In place of calculations or measurements, all entries below give a machine-learned model's estimate of what the named method would yield. Some random noise has been added.

The predicted segregation energy (final minus initial energy as the dopant leaves the semiconductor interior for the best interface site) for an interstitial Sc atom at the Si(001) face beneath a layer of amorphous HfTiO4 (remark: an idealized interface; a learned potential made the glass), using ML-estimated r2SCAN, is -3.55 eV.
Applied to an interstitial Cr atom at the plane of contact between Sr (fcc) and Ge(001) (remark: an idealized interface), ML-estimated r2SCAN gives the dopant segregation energy (best interface site relative to the semiconductor interior, negative if the interface is preferred) as -3.24 eV.
In this work, the interface segregation energy (lowest-energy interface site minus semiconductor bulk site) for a single H interstitial at the Si(001) face beneath a layer of Zn (hcp) (remark: an idealized interface) at the ML-estimated r2SCAN level is about -0.90 eV.
Based on ML-estimated r2SCAN, the interfacial segregation energy (energy at the preferred interface site, taking the semiconductor interior as zero) for the Ge_Si substitutional defect where NbGe2 meets Si(001) (remark: an idealized interface) is estimated at about 0.3 eV.
Going by ML-estimated r2SCAN, the segregation energy (final minus initial energy as the dopant leaves the semiconductor interior for the best interface site) for Mn at an interstitial site in the interfacial region of Hf2Cu (relaxed from COD 1524980)/SiGe(110) (remark: an idealized interface) should be about -1.88 eV.
With exchange and correlation described by ML-estimated r2SCAN, the interface segregation energy for Se on the Si sublattice at an interface site in the amorphous Sc0.9Al0.1O1.5/Si(001) stack (remark: an idealized interface; a learned potential made the glass) is -0.78 eV.
